Learned estimates of DFT results for materials that may not exist (not simulated directly):

According to ML-DFT-r2SCAN, LaPtC2 (lanthanum platinum carbide) [Cccm, orthorhombic] has a formation energy of -0.50 eV per atom. According to ML-DFT-r2SCAN, KVF6 (potassium vanadium fluoride) [R-3m, rhombohedral] (300 K) has an isotopically pure lattice thermal conductivity of 0.84 W/(m K). According to ML-DFT-r2SCAN, the (010) facet of Nb2V6Ir3O21 (niobium vanadium iridium oxide) [Fmm2, orthorhombic] has a surface energy of 1.22 J/m². At the ML-DFT-r2SCAN level, crystalline TaZrC2 on an a-ZrO2 substrate, with 2 interfacial O atoms per nm² (remark: a learned potential made the glass) shows a unrelaxed work of separation of 3.97 J/m².